Machine-learning estimates, not calculations

ML-predicted r²SCAN+rVV10 predicts that Ga(010) on LaPO4(010) (monazite structure) (remark: this method failed a lab check: a work of adhesion's change between two substrates) has a work of interfacial separation per unit area of 0.51 J/m^2.

ML-predicted r²SCAN+rVV10 predicts that P6/mmm TaB2 (10-12) on a R-3m CuRhO2 (01-12) substrate (remark: this method failed a lab check: work of separation) has an interface separation energy of 3.33 J/m^2.

ML-predicted r²SCAN+rVV10 gives P42/mnm SnO2 (101) on a R-3m KPrS2 (10-14) substrate an interface separation energy of 0.94 J/m^2.

ML-predicted r²SCAN+rVV10 predicts that P4/mbm Hf3Si2 (111) on a Cmc21 MoP2 (010) substrate has an interface separation energy of 3.52 J/m^2.